Surrogate-model predictions

| Formula | Symmetry | System | Theory | Remark | Result |
|---|---|---|---|---|---|
| 3C-SiC | - | Al on Si's site next to Pd on Si's site | ML-estimated HSE06 | shallow levels aren't counted | ε(+1/0) above the valence band maximum 0.33 eV |
| HfZrO4 | Pc | Sr on Hf's site next to interstitial Cu, an ordered alloy | estimated HSE06 | shallow levels aren't counted | +2/+1 charge-state transition energy above the VBM 0.75 eV |
| α-Al2O3 | - | N_O-Sn_Al complex | surrogate HSE06 | shallow levels aren't counted | transition level above valence band (+4/+2) 0.52 eV |
| monoclinic HfO2 | - | La_Hf-K_i pair | surrogate HSE06 | shallow levels aren't counted | thermodynamic +1/0 level above the valence band 0.59 eV |
| bulk hexagonal BN | - | 1NN complex of a single P atom replacing B with one Ti atom in place of a host B atom | estimated HSE06 | shallow levels aren't counted | position of the 0/-1 level above the VBM 4.43 eV |
| alpha-quartz GeO2 | P3121 | complex of Se in place of one O atom and substitutional Y on the Ge sublattice | ML-HSE06 | shallow levels aren't counted | ε(0/-1) referenced to the valence band edge 3.02 eV |
| hafnon, HfSiO4 | - | Y on Hf's site next to interstitial Be | ML-predicted HSE06 | shallow levels aren't counted | location of ε(-1/-3) above the valence band edge 7.13 eV |
| zircon, ZrSiO4 | - | Ge at a site normally held by Si and one Sr atom in place of a host Zr atom side by side | ML-estimated HSE06 | shallow levels aren't counted | ε(+1/0) above the valence band maximum 0.33 eV |
| wurtzite AlN | - | Sc-on-Al substitution next to the La_Al substitutional defect | estimated HSE06 | shallow levels aren't counted | (0/-1) level measured from the valence band maximum 5.53 eV |
| anatase TiO2 | I41/amd | vacancy of Ti next to interstitial Cr | ML-HSE06 | shallow levels aren't counted | ε(+2/0) above the valence band maximum 1.66 eV |
| β-Si3N4 | - | B on Si's site next to Li on Si's site | estimated HSE06 | shallow levels aren't counted | transition level above valence band (0/-1) 1.02 eV |
| wurtzite GaN | - | W_Ga-Li_i pair | surrogate HSE06 | shallow levels aren't counted | transition level above valence band (+2/+1) 2.36 eV |
| hexagonal La2O3 | P-3m1 | O at an interstitial site with the Li_i defect as its nearest neighbour | ML-predicted HSE06 | shallow levels aren't counted | transition level above valence band (+2/+1) 0.42 eV |
| monoclinic ZrO2 | - | one Ti atom in place of a host Zr atom directly beside the As_Zr substitutional defect | ML-HSE06 | shallow levels aren't counted | transition level above valence band (+1/-1) 3.18 eV |
| β-Ga2O3 | C2/m | single Ga atom replacing O as a nearest neighbour of substitutional B on the Ga site | ML-HSE06 | shallow levels aren't counted | thermodynamic charge transition level (0/-1) from the valence band 3.4 eV |
| zinc blende gallium monoarsenide | #216 | substitutional O on the As site neighboring vanadium at an interstitial site | ML-estimated DFT-HSE06 | shallow levels aren't counted | transition level above valence band (+2/+1) 0.37 eV |
| silicon | - | Bi atom occupying a Si site next to a Fe_i interstitial | estimated HSE06 | shallow levels aren't counted | +2/+1 level relative to the VBM 0.33 eV |
| diamond-cubic Ge | - | 1NN complex of Al occupying one Ge site with one Pd atom in place of a host Ge atom | ML-HSE06 | shallow levels aren't counted | transition level above valence band (-1/-2) 0.75 eV |
| α-quartz SiO2 | - | one B atom in place of a host Si atom paired with the Y_Si substitutional defect at nearest-neighbour distance | ML-predicted HSE06 | shallow levels aren't counted | transition level above valence band (-1/-2) 3.97 eV |
| bixbyite Y2O3 | - | nearest-neighbour configuration of one Cl atom in place of a host O atom and an interstitial N atom | surrogate HSE06 | shallow levels aren't counted | E(0/-1) − E_VBM 3.66 eV |
| cubic diamond (C) | - | Cu interstitial immediately neighbouring substitutional B on the C site | surrogate HSE06 | shallow levels aren't counted | 0/-1 charge-state transition energy above the VBM 4.76 eV |
| B3 AlAs | - | Cl on As's site next to interstitial Co | ML-estimated HSE06 | shallow levels aren't counted | thermodynamic charge transition level (+1/0) from the valence band 1.86 eV |
| ceria (CeO2) | Fm-3m | B on Ce's site next to Sc on Ce's site | estimated HSE06 | shallow levels aren't counted | location of ε(+2/+1) above the valence band edge 0.81 eV |
| cuprite Cu2O | - | Cl-on-O substitution directly beside one Si atom in place of a host Cu atom | estimated HSE06 | shallow levels aren't counted | energy of the +1/0 transition above the valence band top 0.42 eV |